Machine-learning estimates, not calculations

[ML-estimated r2SCAN+rVV10] film of fcc Pd(111) on β-TeO3(0001) (remark: this method failed a lab check: work of separation): work of separation = 2.64 J/m²